ML estimates for materials that may not exist:

We ran ML-r2SCAN meta-GGA on O and Ru on each other's sites in RuO3 (P42/mnm) (charge: 0) and found that its swap energy ΔE_swap for two nearby atoms is 4.81 eV.

When melt-quenched amorphous TaTeS (atomic ratio Ta:Te:S = 17:18:65) is calculated with ML-r2SCAN meta-GGA (remark: a learned potential made the glass), the low-frequency dielectric constant is 15.2.

We ran ML-r2SCAN meta-GGA on amorphous Si51Mg49 oxynitride with 38% N (remark: a learned potential made the glass) and found that its formation energy per atom is -2.18 eV/atom.

When Ag replacing Zn (Ag_{Zn}) in orthorhombic Ba₂ZnSb₂ (Ibam) is calculated with ML-r2SCAN+rVV10 with HSE06 band edges (remark: further charges may be stable), the trap level E_t − E_v (0/-1) is 0.00 eV.

We ran ML-HSE06 + SOC on the ZnS₀.₈₁₂₅Te₀.₁₈₇₅/Hg₀.₀₆₂₅Mg₀.₉₃₇₅S heterojunction, pseudomorphic on GaAs(110) (remark: this method failed a lab check) and found that its ΔE_c (second layer relative to the first layer) is 0.22 eV.

We ran ML-r2SCAN+rVV10 on WMo3Se2S6 (P-6m2) (temperature: 300) and found that its isotopically pure average lattice thermal conductivity at 300 K (r2SCAN, BTE) is 89 W/mK.

We ran ML-r2SCAN+rVV10 on CaZrO₃(001) (orthorhombic perovskite type) covered by Tl(0001) (remark: this method failed a lab check) and found that its interface separation energy is 0.55 J/m2.

We ran ML-r2SCAN+rVV10 with HSE06 band edges on Cu on Cd's site in CdZnTe2 (P-4m2) (in the growth that favours it most) (remark: further charges may be stable) and found that its formation energy ΔE_f with the Fermi level at the center of the bandgap is 0.03 eV.

We ran ML-r2SCAN+rVV10 on hexagonal Sr₂MgCdAs₂Se (P6₃mc) and found that its isotopically pure average lattice thermal conductivity at 300 K (r2SCAN, BTE) is 2.83 W/mK.

We ran an ML model of a dielectric-dependent hybrid + SOC on the SrZr₀.₇₅Sn₀.₂₅O₃/KNbO₃ heterojunction, pseudomorphic on KNbO₃(001) (remark: this method failed a lab check) and found that its ΔE_v (first layer relative to the second layer) is -0.52 eV.

We ran ML-r2SCAN meta-GGA on the (110) face of tetragonal TaCoS₈ (P422) and found that its workfunction is 5.29 eV.

When Zn0.25Cd0.75Se/CdTe on GaAs(001) is calculated with ML-HSE06 + SOC (remark: this method failed a lab check), the ΔE_c (second layer relative to the first layer) is 0.32 eV.